formula  symmetry  system  theory  remark  result
rhombohedral Nb3VSe8  #160  -  ML-r2SCAN+rVV10  -  predicted band gap 0.0 eV
amorphous tantalum hafnium scandium oxide (Ta0.9Hf0.08Sc0.02O2.44)  -  -  ML-r2SCAN+rVV10  a learned potential made the glass  formation energy relative to the pure elements -3.1 eV per atom
orthorhombic BaDy2NiO5  #71  -  ML-r2SCAN+U and HSE06  -  high-frequency dielectric constant ε∞ 4.1
orthorhombic Mg2Zn9CdCu3Te15  #60  migration of the tellurium interstitial, path: the easiest  ML-r2SCAN+rVV10 on a learned potential's paths  -  diffusion energy barrier 0.4 eV
Sr2YHfO6  P21/c  -  ML-r2SCAN  -  predicted band gap 0.0 eV
hexagonal Na2TlBr2Cl2 (21-30)  #186  from the bulk band edges  ML-r2SCAN+rVV10  -  VBM depth below vacuum 6.1 eV
amorphous aluminum yttrium zirconium barium oxide (Y/(Al+Y+Zr+Ba) = 0.15, Zr/(Al+Y+Zr+Ba) = 0.1, Ba/(Al+Y+Zr+Ba) = 0.07)  -  -  ML-r2SCAN+rVV10  a learned potential made the glass  E 121 GPa
tetragonal La5Si2Bi  #140  -  ML-r2SCAN  -  predicted band gap 0.0 eV